Estimated by a model fitted to DFT

film of V3Sb (100) [Pm-3n] on BAs (111)A [F-43m]
functional: ML-estimated r2SCAN+rVV10
remark: this method failed a lab check: work of separation
work of separation (WoS): 3.1 J/m2

film of In (001) [I4/mmm] on LaMg (100) [Pm-3m]
functional: ML-estimated r2SCAN+rVV10
work of separation (WoS): 2 J/m2

film of Au (111) [Fm-3m] on Hf (10-10) [P6_3/mmc]
functional: ML-estimated r2SCAN+rVV10
work of separation (WoS): 4 J/m2

P4/mbm Mo3B2(201) on Pm-3m TmAu(110)
functional: ML-estimated r2SCAN+rVV10
work of separation (WoS): 3.3 J/m2

film of Pt2Ge3 (100) [Pnma] on NaYS2 (0001) [R-3m]
functional: ML-estimated r2SCAN+rVV10
remark: this method failed a lab check: work of separation
work of separation (WoS): 0.9 J/m2

film of PtSi (101) [Pnma] on SrAl4O7 (110) [C2/c]
functional: ML-estimated r2SCAN+rVV10
remark: this method failed a lab check: work of separation
work of separation (WoS): 1.5 J/m2

film of Pt3Si (10-1) [C2/m] on PrH2 (110) [Fm-3m]
functional: ML-estimated r2SCAN+rVV10
work of separation (WoS): 2.6 J/m2

I41/amd ZrSiO4(110) on F-43m CdSe(100)
functional: ML-estimated r2SCAN+rVV10
work of separation (WoS): 0.4 J/m2

film of V (110) [Im-3m] on Ti (10-11) [P6_3/mmc]
functional: ML-estimated r2SCAN+rVV10
work of separation (WoS): 4.6 J/m2

I4/mmm NbGa3(001) on Pnma CoB(110)
functional: ML-estimated r2SCAN+rVV10
work of separation (WoS): 3.7 J/m2

film of InTe (110) [Fm-3m] on AcH2 (110) [Fm-3m]
functional: ML-estimated r2SCAN+rVV10
work of separation (WoS): 1.7 J/m2

film of TaN (100) [Fm-3m] on PdHg (110) [P4/mmm]
functional: ML-estimated r2SCAN+rVV10
work of separation (WoS): 1.8 J/m2

film of InSb (110) [F-43m] on ZrSe2 (0001) [P-3m1]
functional: ML-estimated r2SCAN+rVV10
work of separation (WoS): 0.2 J/m2

film of Zr (10-10) [P6_3/mmc] on BiVO4 (110) [C2/c]
functional: ML-estimated r2SCAN+rVV10
remark: this method failed a lab check: work of separation
work of separation (WoS): 3.4 J/m2

film of PrH2 (110) [Fm-3m] on K2Te (111) [Fm-3m]
functional: ML-estimated r2SCAN+rVV10
remark: this method failed a lab check: work of separation
work of separation (WoS): 0.4 J/m2

film of ScNi2 (100) [Fd-3m] on Sc5Ge3 (10-10) [P6_3/mcm]
functional: ML-estimated r2SCAN+rVV10
work of separation (WoS): 3.2 J/m2